These calculated values have been blurred a little, so none is exact

alpha-quartz SiO2, P on the Si site beside Hf at a Si site / approximate HSE06 (remark: Hf_Si–P_Si(-1) has rearranged away from the named sites; the host may rearrange around Hf_Si–P_Si(-1)) / equilibrium binding energy at the conduction band's bottom 1.95 eV
alpha-Al2O3, C atom occupying an Al site paired with a Ca_Al substitution / approximate HSE06 (remark: C_Al–Ca_Al(-4) has rearranged away from the named sites; the host may rearrange around C_Al–Ca_Al(-4); C_Al–Ca_Al(-4) may not be converged; C_Al–Ca_Al(-6) can rearrange into a lower defect; C_Al–Ca_Al(-6) has rearranged away from the named sites; the host may rearrange around C_Al–Ca_Al(-6); C_Al–Ca_Al(-6) may not be converged) / transition level above valence band (-4/-6) 6.62 eV
4H-SiC, Be at a Si site paired with Cl at a C site / approximate HSE06 / binding energy (positive if they attract) (Be_Si(-2) + Cl_C(+1) → Be_Si–Cl_C(-1)) 3.11 eV
wurtzite AlN in P63mc, V_Al defect as a nearest neighbour of O substituting for N / approximate HSE06 / ε(0/-1) referenced to the valence band edge 1.97 eV
polar orthorhombic HfO2, single F atom replacing O paired with an interstitial O atom at nearest-neighbour distance / approximate HSE06 (remark: the host may rearrange around F_O–O_i(+1)) / stabilization energy of the pair in F_O(+1) + O_i(0) → F_O–O_i(+1) 0 eV
molybdenite (MoS2) in P63/mmc, F_S-P_S complex / approximate HSE06 / pair binding energy for a Fermi level at the valence band's top 0.8 eV
germanium, germanium vacancy paired with a F_i interstitial / approximate HSE06 / binding energy of the -1 complex 1.8 eV
ZnS in F-43m, migration of interstitial lithium, zinc-blende, charge +1 / approximate r2SCAN / hopping barrier for long-range diffusion (in all three dimensions) 0.27 eV